Learned estimates of DFT results for materials that may not exist (not calculations).

Zr2MoRu5B2 (space group P4/mbm) by ML-DFT-r2SCAN => average interband contribution to Im(ε) in the 800–2500 nm range 20.4
CaZr7Ni8Ag8 (space group I4mm) by ML-DFT-r2SCAN => volume 16.9 A^3/atom
MoNi$_{2}$Ag (space group P4/mmm, #123) by ML-DFT-r2SCAN (remark: probably metallic, and in good metals electrons carry most of the heat) => κ$_{ph}$,min 1.06 W/(m K)
Ti$_{3}$Fe$_{2}$Mg$_{3}$ (space group P-62m, #189) by ML-DFT-r2SCAN => degree of transport spin polarisation 35 %
C$_{14}$H$_{18}$MgS (space group C2/c, #15) by ML-DFT-r2SCAN => r²SCAN energy gap without spin-orbit interaction 3.50 eV
Al$_{0.3125}$Ga$_{0.6875}$As$_{0.625}$P$_{0.375}$/Al$_{0.125}$Ga$_{0.875}$As$_{0.9375}$P$_{0.0625}$ heterostructure, coherently strained to (001)-oriented In$_{0.1875}$Ga$_{0.8125}$As by ML-HSE06+SOC => predicted band gap of Al$_{0.3125}$Ga$_{0.6875}$As$_{0.625}$P$_{0.375}$ 1.68 eV
monoclinic hilgardite (Ca$_{2}$B$_{5}$O$_{9}$Cl·H$_{2}$O) by ML-DFT-r2SCAN => F$_{vib}$ including zero-point energy at 298 K 115 meV/atom
LaCoPdAs$_{2}$ (space group P4/nmm, #129) by ML-DFT-r2SCAN => imaginary part of the interband dielectric function at 0.5 eV 47
Fe$_{2}$O(CO$_{3}$)$_{2}$ (space group C2/c, #15) by ML-DFT-HSE06 => optical refractive index 1.74
RaBO3 (space group Imma) by ML-DFT-HSE06 => density 5.70 g/cm3
Yb(SeO$_{3}$)N (space group Pnma, #62), 300 K by ML-DFT-r2SCAN => constant-volume heat capacity 2.20 MJ/(m³ K)
TiHf$_{5}$ (space group C2/m, #12) by ML-DFT-r2SCAN => Poisson's coefficient ν 0.265